Nb3CrC2P2 (space group P3m1, no. 156) | ML-r²SCAN | width of hyperbolic range: 0.000 eV
BaSbGa2Hf2 (space group P4mm) | ML-r²SCAN | width of hyperbolic range: 0.027 eV
La2YMgGe5Rh4 (space group Imm2, no. 44) | ML-r²SCAN | width of hyperbolic range: 0.000 eV
Ba2ZnIn4Ti3 (space group P-4m2) | ML-r²SCAN | width of hyperbolic range: 0.000 eV
Ti2FeNiC (space group P4/mmm, no. 123) | ML-r²SCAN | width of hyperbolic range: 0.000 eV
Pt4Al11 (space group P-1, no. 2) | ML-r²SCAN | width of hyperbolic range: 0.000 eV
Rh3AuB (space group Amm2, no. 38) | ML-r²SCAN | width of hyperbolic range: 0.000 eV
MgFeAl2 (space group Cmcm, no. 63) | ML-r²SCAN | width of hyperbolic range: 0.000 eV
Hf2NiC2 (space group C2/c, no. 15) | ML-r²SCAN | width of hyperbolic range: 0.000 eV
CaSc5Al3 (space group P63/mcm, no. 193) | ML-r²SCAN | width of hyperbolic range: 0.000 eV
Mn6Fe11Ag6W3 (space group P4/mmm, no. 123) | ML-r²SCAN | width of hyperbolic range: 0.000 eV
Ta2AsSe3 (space group P21/c, no. 14) | ML-r2SCAN+rVV10 | width of hyperbolic range: 0.078 eV
Dy3Co11C4 (space group P6/mmm, no. 191) | ML-r²SCAN | width of hyperbolic range: 0.000 eV
Zr2HfTi2 (space group P4/mbm, no. 127) | ML-r²SCAN | width of hyperbolic range: 0.000 eV
Sc3Al11NiPtRh2 (space group Fmm2, no. 42) | ML-r²SCAN | width of hyperbolic range: 0.000 eV
BaSr3 (space group Pmmm, no. 47) | ML-r²SCAN | width of hyperbolic range: 0.000 eV
Mg2Zr3Co5Pt4 (space group P21/m, no. 11) | ML-r²SCAN | width of hyperbolic range: 0.000 eV
Mg5Cu4SnP5 (space group C2/m, no. 12) | ML-r²SCAN | width of hyperbolic range: 0.123 eV
Ni9GaSi2 (space group P4/mmm) | ML-r²SCAN | width of hyperbolic range: 0.000 eV
HfMnSn2 (space group Cmcm, no. 63) | ML-r²SCAN | width of hyperbolic range: 0.000 eV
LaThAu2 (space group P4/mmm, no. 123) | ML-r²SCAN | width of hyperbolic range: 0.000 eV
CaMgNbIr2 (space group I-4m2) | ML-r²SCAN | width of hyperbolic range: 0.000 eV
Er2Zn (space group Pnma, no. 62) | ML-r²SCAN | width of hyperbolic range: 0.000 eV
YRe3Si2 (space group P6/mmm, no. 191) | ML-r²SCAN | width of hyperbolic range: 0.000 eV
Cu2TiAl3 (space group P4/mmm, no. 123) | ML-r²SCAN | width of hyperbolic range: 0.000 eV
Y3Pt8Fe (space group I41/amd, no. 141) | ML-r²SCAN | width of hyperbolic range: 0.000 eV
Ac20Nb2Bi6Pb4N3 (space group I4/mmm, no. 139) | ML-r2SCAN+rVV10 | width of hyperbolic range: 0.000 eV
Sc5Au2Ga (space group R3m, no. 160) | ML-r²SCAN | width of hyperbolic range: 0.000 eV
Sc4Al3Pt (space group R-3m, no. 166) | ML-r²SCAN | width of hyperbolic range: 0.000 eV
Ca2CuIn (space group I4/mmm, no. 139) | ML-r²SCAN | width of hyperbolic range: 0.000 eV
BaMg2Al (space group Cmcm) | ML-r²SCAN | width of hyperbolic range: 0.000 eV
HfSn5Si2 (space group P-4m2, no. 115) | ML-r²SCAN | width of hyperbolic range: 0.000 eV